Estimates, from a fitted model

ML-estimated electrical resistivity [μΩ·cm]:
zirconium platinum hydride (Zr0.96Pt0.04H1.96): 43.5
PrIr2Si2: 46.8
niobium phosphide (NbP2): 66
cesium tantalum sulfide (Cs2Ta6S6): 138
Ta0.95Re0.05: 25.4
calcium nitride (Ca3N): 13.7
ScMo6Sn6 intermetallic (P6/mmm, no. 191): 130
iron cobalt selenide (Fe0.02Co0.98Se0.92): 108
Zr2S2Si: 52
NdScIn2: 40.9
Hf7Co10 intermetallic: 80
nickel iron arsenide (Ni3FeAs): 140
neodymium cadmium germanide (Nd2CdGe2) (P4/mbm, no. 127): 78
Co2AlSi2 (Cmmm): 13.8
Ce5TiPb3: 225
Na3Hg13Rh4: 31.5
Si4Rh3: 56
Mn2Cu0.1Au0.9 intermetallic: 20.5
rhodium palladium germanide (Rh0.648Pd0.432Ge) (P2_13, no. 198): 114
ZrAu intermetallic: 22.3
TaBe4W intermetallic (P-3m1, no. 164): 37.6
praseodymium nickel germanide (PrNi3Ge) (P4mm, no. 99): 83
RbEu(RuAs)4: 89
CeB2Rh2N (I4/mmm, no. 139): 81